Surrogate-model predictions

diamond-cubic Ge, C interstitial with interstitial Cl as its nearest neighbour; estimated HSE06; binding energy for E_F pinned at the conduction band's bottom: 1.67 eV
HfO2 [Pca21], fluorine replacing an oxygen atom next to niobium on the hafnium site; ML-predicted HSE06 (remark: shallow levels aren't counted); distance of the -4/-5 level below the conduction band: 0.17 eV
diamond cubic Si [Fd-3m], Al_Si-Bi_Si complex; surrogate HSE06; reaction energy gain for Al_Si(-1) + Bi_Si(+1) → Al_Si–Bi_Si(0): 0.67 eV
θ-Al2O3, P_Al bound to a nearest-neighbour Al vacancy with charge -1; ML-HSE06; rate-limiting migration barrier: 3.64 eV
4H-SiC, Cl-on-C substitution with Sb substituting for C as its nearest neighbour; ML-estimated HSE06 (remark: shallow levels aren't counted); thermodynamic charge transition level (+1/0) from the valence band: 2.49 eV
diamond (C), N on C's site next to interstitial Li; estimated HSE06; binding energy (positive if they attract) (N_C(+1) + Li_i(+1) → N_C–Li_i(+2)): -0.99 eV
crystalline InGaZnO4, with Ga and Zn ordered in rows, W atom occupying an In site next to a K atom at an interstitial site; ML-predicted HSE06 (remark: shallow levels aren't counted); +3/+2 level, VBM-referenced: 2.3 eV
quartz (SiO2) [P3221], Hf on Si's site next to Sr on Si's site; ML-HSE06 (remark: shallow levels aren't counted); ε(0/-1) referenced to the valence band edge: 2.95 eV
wurtzite GaN [P63mc], Cu on Ga's site next to Sn on Ga's site; surrogate HSE06; binding energy evaluated at mid-gap: 0.79 eV
wurtzite AlN [P63mc], Ga_Al-Sb_Al pair; surrogate HSE06; binding energy at E_F = the conduction band's bottom: 0.11 eV
2H-MoS2 [P63/mmc], nearest-neighbour configuration of a single Re atom replacing Mo and a single C interstitial; surrogate HSE06; fixed-charge binding energy (q = -1): 0.91 eV
BN [F-43m], Sr on the B site paired with interstitial Ni; ML-predicted HSE06 (remark: shallow levels aren't counted); ε(+1/0) above the valence band maximum: 1.87 eV
bixbyite In2O3, zirconium atom occupying an indium site beside an iodine atom occupying an oxygen site; ML-HSE06; binding energy when E_F lies at mid-gap: -0.42 eV
ZrO2, +5 state of interstitial As atoms, tetragonal; ML-estimated r2SCAN; migration barrier: 2.66 eV
beta-Ga2O3, substitutional Zn on the Ga site paired with a single Na interstitial at nearest-neighbour distance; surrogate HSE06 (remark: shallow levels aren't counted); E_C − ε(+1/0): 3.64 eV
wurtzite BeO [P63mc], As_O-Be_i pair; ML-predicted HSE06; complex binding energy with E_F at mid-gap: 3.37 eV
hafnon (HfSiO4), vacancy of Hf next to a vacancy of Si; estimated HSE06 (remark: shallow levels aren't counted); transition level for -5/-8 relative to the VBM: 3.85 eV
hexagonal La2O3, extra Ni atom between lattice sites next to the Se-on-O substitution; ML-HSE06; defect-pair binding energy for Se_O(+6) + Ni_i(+2) → Se_O–Ni_i(+8): -1.35 eV